# Output of a DFT surrogate for possibly hypothetical materials

ML-DFT (r2SCAN) gives MnAl on an a-Al2O3 substrate (remark: a learned potential made the glass) a work of adhesion Wad for rigid separation of 1.43 J m⁻².
ML-HSE06 + spin-orbit coupling predicts that the In0.1875Al0.8125As0.5P0.5–In0.25Al0.75As0.3125P0.6875 heterointerface on a (001) In0.5625Al0.4375P substrate (remark: this method failed a lab check) has a conduction band offset Ec(In0.25Al0.75As0.3125P0.6875) − Ec(In0.1875Al0.8125As0.5P0.5) of -0.02 eV.
an ML model of a dielectric-dependent hybrid + spin-orbit coupling predicts that the LaAlxSc1−xO3 (x = 0.75)–PbSnxTi1−xO3 (x = 0.25) heterointerface on a (001) NaNbO3 substrate (remark: this method failed a lab check) has a valence band offset Ev(LaAl0.75Sc0.25O3) − Ev(PbSn0.25Ti0.75O3) of -1.16 eV.
ML-DFT (r2SCAN) predicts that a film of PtSi on H-terminated diamond(001) has an interface energy per unit area of 1.49 J m⁻².
ML-RPBE predicts that the (310) facet of Sc2Ni2P in Cmmm has an Ead of C using RPBE of 1.94 eV.
ML-DFT (r2SCAN) gives Ba2ZnMoN4 in Pmmn (for T = 300 K) an isotopically pure lattice thermal conductivity of 3.03 W/mK.
ML-HSE06, on the structure from r2SCAN gives CsK2TcO4 in I-42m an ion-clamped dielectric constant from the HSE06 hybrid functional of 2.85.
ML-r2SCAN+rVV10 predicts that a neutral Br vacancy in CsCaScBr6 in P312 (Br-rich) has a defect formation energy of 3.63 eV.
ML-r2SCAN+rVV10 gives Al2SbAs in I-42d (remark: without LO-TO splitting) a highest Γ-point phonon frequency of 366 cm-1.
ML-r2SCAN+D4 predicts that TiNb2 in P-3m1 has a rigidity modulus of 32.7 GPa.
ML-DFT (r2SCAN) gives MgTeF6 in R-3 an average electron effective mass of 1.55 m₀.
ML-r2SCAN+rVV10 with HSE06 band edges predicts that V(110) on SrMoO4(001) (scheelite structure) has a φBn of 0.68 eV.